Machine-learning estimates (not simulated directly)

Task: estimate the ML-r²SCAN result for intermetallic Y<sub>4</sub>MgPdZn<sub>2</sub> (R-3m, rhombohedral).
Answer: permittivity at 633 nm (ε2) 15

Task: estimate the ML-r²SCAN result for calcium rubidium rhodium oxide (Ca<sub>2</sub>RbRhO<sub>6</sub>) (P2<sub>1</sub>/c, monoclinic).
Answer: gap slope with pressure -4 meV/GPa